Throughout this document, values are a machine-learned model's estimates of what the named functional would produce, not calculations or measurements. Some random noise has been added.

Evaluating the segregation energy per dopant atom for one Fe atom in an interstitial position sitting between the CoSi film and the SiGe(110) surface (remark: an idealized interface) with ML-r²SCAN gives -3.46 eV.
Result for the PdCu/Ge(001) heterointerface hosting the Sb_Ge substitutional defect (remark: an idealized interface), ML-r²SCAN level, solute segregation energy (energy with the dopant at its preferred interface site less that with it in the semiconductor): about -1.0 eV.
For the segregation energy (negative when the best interface site is more stable than a site inside the semiconductor) of the Ti2Cu3/Si(001) heterointerface hosting one Mo atom in an interstitial position (remark: an idealized interface), ML-r²SCAN yields about -2.8 eV.
The ML-r²SCAN functional places the bulk-to-interface segregation energy for LaSn3 on Si(110) with the N_i defect at the interface (remark: an idealized interface) at about -3.6 eV.
Based on ML-r²SCAN, the interfacial segregation energy for a single In atom replacing Si at the plane of contact between a-Ga0.9Al0.1O1.5 and Si(001) (remark: an idealized interface; a learned potential made the glass) is estimated at about 0.3 eV.
Going by ML-r²SCAN, the interface segregation energy (lowest-energy interface site minus semiconductor bulk site) for an extra Ta atom between lattice sites where LaB6 meets Si(001) (remark: an idealized interface) should be -2.35 eV.
